Estimates for ideal, clean interfaces

At the ML-r²SCAN+rVV10 level, P4/nmm HfSiS(001) on Pm-3m BaZrO3(110) (remark: this method failed a lab check: work of separation) shows a work of separation W<sub>sep</sub> of 0.92 J/m^2.
According to ML-r²SCAN+rVV10, P63/mmc TaS2(0001) on P4/mmm CuAu(110) has a work of separation W<sub>sep</sub> of 1.22 J/m^2.
According to ML-r²SCAN+rVV10, GaSb(110) [F-43m] deposited on Gd<sub>3</sub>NbO<sub>7</sub>(100) [Cmcm] has a work of separation W<sub>sep</sub> of 0.95 J/m^2.
At the ML-r²SCAN+rVV10 level, R-3 CaPdF6(01-12) on R-3c Ga2O3(0001) shows a work of separation W<sub>sep</sub> of 0.6 J/m^2.